Machine-learning estimates, not calculations

rutile tin dioxide (P4₂/mnm, #136), Mnᵢ-Be_Sn associate / ML-estimated HSE06 / pair binding energy for Fermi energy at the valence band edge (positive = bound): 2.08 eV
C (Fd-3m), Ge on C's site next to a vacancy of C / estimated HSE06 / pair binding energy for neutral pair from neutral constituents (positive = bound): 6.32 eV
silicon-I, Nᵢ-Cuᵢ associate / ML-predicted HSE06 / pair binding energy for (Cuᵢ–Nᵢ)• from Cuᵢ• + Nᵢ× (positive = bound): 0.76 eV
germanium-I, Te_Ge-N_Ge associate / ML-HSE06 / pair binding energy for (N_Ge–Te_Ge)• from N_Ge′ + Te_Ge•• (positive = bound): 1.77 eV
bixbyite yttrium oxide, Yᵢ-Liᵢ associate / ML-HSE06 / pair binding energy for neutral pair from neutral constituents (positive = bound): 0.67 eV
2H-tungsten disulfide (P6₃/mmc, #194), In_W-Ca_W associate / ML-HSE06 / pair binding energy for neutral pair from neutral constituents (positive = bound): 0.82 eV
zircon-type hafnium silicate, Nb_Hf-B_Si associate / ML-HSE06 / pair binding energy for Fermi energy at the conduction band edge (positive = bound): -0.69 eV
wurtzite GaN (P63mc), Cu on Ga's site next to O on N's site / ML-estimated HSE06 / pair binding energy for (Cu_Ga–O_N)′ from Cu_Ga′′ + O_N• (positive = bound): 1.55 eV
monoclinic HfO2 (P21/c), Nb on Hf's site next to interstitial Cu / ML-HSE06 / pair binding energy for Fermi energy at mid-gap (positive = bound): 0 eV
HZO (Pc, #7), Nᵢ-Al_Zr associate, alloy in an ordered configuration / estimated HSE06 / pair binding energy for (Al_Zr–Nᵢ)′′ from Al_Zr′ + Nᵢ′ (positive = bound): 0.13 eV
beta-gallium oxide (C2/m, #12), Si_O-Fe_Ga associate / estimated HSE06 / pair binding energy for (Fe_Ga–Si_O)•••••• from Fe_Ga• + Si_O••••• (positive = bound): 0.37 eV
alpha-alumina (R3̄c, #167), Sb_Al-C_O associate / ML-predicted HSE06 / pair binding energy for (C_O–Sb_Al)•• from C_O× + Sb_Al•• (positive = bound): 1.28 eV
zinc-blende ZnS (F-43m), Mg on Zn's site next to Re on Zn's site / estimated HSE06 / pair binding energy for (Mg_Zn–Re_Zn)′ from Mg_Zn× + Re_Zn′ (positive = bound): 0.06 eV
wurtzite AlN (P63mc), Hf on Al's site next to interstitial O / ML-HSE06 / pair binding energy for neutral pair from neutral constituents (positive = bound): 2.68 eV
molybdenite (molybdenum disulfide) (P6₃/mmc, #194), Kᵢ-W_Mo associate / ML-HSE06 / pair binding energy for (W_Mo–Kᵢ)• from W_Mo× + Kᵢ• (positive = bound): -0.07 eV
zinc-blende InP (F-43m), Sc on In's site next to Sn on In's site / estimated HSE06 / pair binding energy for (Sc_In–Sn_In)• from Sc_In× + Sn_In• (positive = bound): -0.01 eV
rhombohedral perovskite lanthanum aluminate, Liᵢ-Ti_Al associate / ML-predicted HSE06 / pair binding energy for (Ti_Al–Liᵢ)• from Ti_Al× + Liᵢ• (positive = bound): 0.09 eV
IGZO (P2/m, #10), Y_In-Be_Ga associate, alloy in an ordered configuration / estimated HSE06 / pair binding energy for (Be_Ga–Y_In)× from Be_Ga× + Y_In× (positive = bound): 0.1 eV
B1 magnesium oxide, N_O-Ba_Mg associate / ML-estimated HSE06 / pair binding energy for (Ba_Mg–N_O)′ from Ba_Mg× + N_O′ (positive = bound): -0.1 eV
zinc-blende SiGe (F-43m), P on Ge's site next to Se on Si's site, an ordered alloy / ML-estimated HSE06 / pair binding energy for Fermi energy at mid-gap (positive = bound): 0.46 eV
4H-silicon carbide (P6₃mc, #186), Hᵢ-S_Si associate / ML-HSE06 / pair binding energy for (S_Si–Hᵢ)′ from S_Si× + Hᵢ′ (positive = bound): 0.79 eV
BN (F-43m), P on B's site next to interstitial H / ML-predicted HSE06 / pair binding energy for (P_B–Hᵢ)′ from P_B× + Hᵢ′ (positive = bound): 1.74 eV
sinoite (disilicon dinitride oxide), Mnᵢ-Te_O associate / estimated HSE06 / pair binding energy for (Te_O–Mnᵢ)× from Te_O× + Mnᵢ× (positive = bound): 0.69 eV
rutile titanium dioxide, Sr_Ti-Mn_Ti associate / ML-HSE06 / pair binding energy for (Mn_Ti–Sr_Ti)′′′ from Mn_Ti′ + Sr_Ti′′ (positive = bound): -0.09 eV
hexagonal lanthanum oxide, Fᵢ-As_O associate / estimated HSE06 / pair binding energy for (As_O–Fᵢ)× from As_O• + Fᵢ′ (positive = bound): 1.13 eV
alpha-tin monoxide, K_Sn-Cl_O associate / ML-estimated HSE06 / pair binding energy for (Cl_O–K_Sn)× from Cl_O• + K_Sn′ (positive = bound): 0.37 eV
wurtzite ZnO (P63mc), Sr on Zn's site next to interstitial Co / ML-estimated HSE06 / pair binding energy for (Sr_Zn–Coᵢ)• from Sr_Zn× + Coᵢ• (positive = bound): 0.02 eV
α-quartz silica, C_Si-Be_Si associate / ML-HSE06 / pair binding energy for (Be_Si–C_Si)• from Be_Si× + C_Si• (positive = bound): 1.35 eV
zinc-blende cadmium telluride (F4̄3m, #216), Mg_Cd-Hf_Cd associate / estimated HSE06 / pair binding energy for neutral pair from neutral constituents (positive = bound): 0.02 eV
cubic indium oxide, W_In-Ti_In associate / estimated HSE06 / pair binding energy for neutral pair from neutral constituents (positive = bound): -0.51 eV
tetragonal strontium titanate, Zn_Ti-Ge_Ti associate / ML-predicted HSE06 / pair binding energy for neutral pair from neutral constituents (positive = bound): 0.11 eV
beta-Si3N4 (P63/m), Al on Si's site next to O on N's site / estimated HSE06 / pair binding energy for (Al_Si–O_N)× from Al_Si′ + O_N• (positive = bound): 1.3 eV